Estimates, from a fitted model

For each compound: ML-estimated Young's modulus E [GPa]; ML-estimated volume per atom [Å³ per atom]; ML-estimated formation enthalpy [eV per atom]; ML-estimated coefficient of thermal conductivity [W/m·K]
Fe2.52V0.48Ge | 199, 12.00, -0.18, 6.3
TaCo2NbO8 | 243, 11.15, -2.26, 3.35
Li2Na27Sb7N9 | 40.7, 21.6, -0.31, 1.56
La4Mn1.96Ag0.04In0.94Ge4 | 95, 23.9, -0.74, 1.22
Hf2Tb | 94, 25.5, -0.08, 12.4
Re7O23 | 258, 13.18, -1.50, 85
CaGa2Si2 (I4/mmm) | 99, 20.6, -0.32, 7.0
BaAl2Bi2S7 | 47.0, 25.4, -1.10, 0.55
La5.9P2.1O0.02 | 69, 29.9, -0.92, 6.7
YbGe2Co2 | 154, 15.80, -0.55, 25.2
Ta0.97Ti0.03N0.97 | 470, 10.81, -1.19, 46.6
Hf0.7B2Nb0.3 | 556, 9.57, -1.02, 89
P2CS2 (R-3m) | 19.8, 21.7, 0.04, 5.5
Ta0.3102Nb0.0198Fe0.22Al0.45 | 263, 14.77, -0.36, 7.7
Co2Al3Zr | 233, 14.35, -0.58, 13.9
Ti0.65Ta0.11V0.18Ca0.06C | 424, 10.56, -0.82, 17.9
Al2.9285Ni2.0495Fe0.0198Pd0.0022 | 234, 13.57, -0.59, 74
Al4SnC4 | 225, 12.56, -0.09, 10.2
Mo0.95Ta0.05 | 331, 15.58, -0.03, 121
In2BiGaS6 | 54, 23.5, -0.66, 0.83
Cd3GaC | 88, 18.60, 0.27, 9.1
Si3Cl5 | 16.3, 28.4, -1.09, 3.04
IrBe5 | 289, 8.83, -0.42, 20.1
FeHg | 97, 16.38, 0.17, 19.8